Estimated by a model fitted to DFT

Within surrogate r2SCAN+rVV10, Pm-3m CoGa(110) on Pnma CaSnO3(001) (remark: this method failed a lab check: work of separation) is found to have an interface separation energy of 1.6 J m-2.

Pm-3m YMg(110) on F-43m ZnSe(110) was studied in surrogate r2SCAN+rVV10 (remark: this method failed a lab check: work of separation), where its interface separation energy equals 1.8 J m-2.

Within surrogate r2SCAN+rVV10, hexagonal TiSe(10-10) on top of InSe(0001) [P63/mmc] (remark: this method failed a lab check: work of separation) is found to have an interface separation energy of 0.3 J m-2.

tetragonal CuGaSe2(101) on top of cubic CsAu(110) was studied in surrogate r2SCAN+rVV10, where its interface separation energy equals 0.6 J m-2.

Pm-3m Pd3Sn(111) on P-62m Pt2Ge(11-21) was studied in surrogate r2SCAN+rVV10, where its interface separation energy equals 2.8 J m-2.

Within surrogate r2SCAN+rVV10, Ir(001) in contact with BaF2(110) (fluorite structure) (remark: this method failed a lab check: a work of adhesion's change between two substrates) is found to have a work of interfacial separation per unit area of 0.6 J m-2.

Within surrogate r2SCAN+rVV10, P6/mmm NbAu2(10-10) on Pmmn Cu3Sn(001) is found to have an interface separation energy of 3.3 J m-2.

Within surrogate r2SCAN+rVV10, rhombohedral ZrCl2(0001) on top of tetragonal Ba2ZrO4(001) is found to have an interface separation energy of 0.2 J m-2.